Formula  Space group  Functional  Imaginary part of the dielectric constant due to interband transitions at 0.5 eV
YNi5P3  Cmcm  ML-r²SCAN  62
Mn3Ir4Sb  I4/mmm, #139  ML-r²SCAN  35.0
HoZr3Pd4  Amm2, #38  ML-r²SCAN  78
SnTiSe2  P3m1  ML-r2SCAN+rVV10  37.9
Y2Zn4GaAl3  I4/m, #87  ML-r²SCAN  43.9
Mg2RuAl  P4mm, #99  ML-r²SCAN  8.3
SrLaPt  Pmma, #51  ML-r²SCAN  48
Ba2Pt4AuSc3  P-4m2, #115  ML-r²SCAN  57
WMoPt4  P4/mmm  ML-r²SCAN  88
Y4Zn8Ga3Ni14Ge  Amm2, #38  ML-r²SCAN  99
Rh2InTe  P21/c  ML-r2SCAN+rVV10  29.5
La3Ga2Sn4  C2/m  ML-r²SCAN  54
Y3NiRh2  P4/mmm  ML-r²SCAN  69
YRh2GaSi  P4/nmm  ML-r²SCAN  69
NiCu3  Pm-3m  ML-r²SCAN  32.6
Cu2NiAgZn  P2_1/m, #11  ML-r²SCAN  69